A fitted model's guesses.

Q: What does ML-r2SCAN give for a neutral Pd-site vacancy in intermetallic LaMg4Pd2 in P4_2/mnm (Pd-rich conditions)?
A: The formation energy E_f is 2.1 eV.

Q: What does ML-r2SCAN+rVV10 give for TlBiTe2 (thallium bismuth telluride) in R3m?
A: The electron band mass is 0.18 m_0.

Q: What does ML-r2SCAN+U give for Na3P(SeO4)3 in P42/mcm?
A: The shear modulus μ is 17 GPa.

Q: What does ML-r2SCAN with HSE06 band edges give for the LaB6–c-BN(001) interface (remark: this method failed a lab check)?
A: The Schottky barrier to the conduction band is 2.7 eV.

Task: estimate the ML-r2SCAN result for HfMnB8 in P-1.
Answer: predicted band gap 0.0 eV

Q: What does ML-r2SCAN give for Rb2AgInF6 in R-3?
A: The hole effective mass mh* is 3.1 m_0.

Task: estimate the ML-r2SCAN+U and PBEsol+U result for the potassium iron oxide K2Fe4O7 in P-31m.
Answer: high-frequency dielectric constant 5.6

Q: What does ML-r2SCAN+rVV10 with HSE06 band edges give for BaZrN2(001) (P4/nmm) covered by LaOBr(001) (P4/nmm)?
A: The valence band offset of the film with respect to the substrate is -4.2 eV.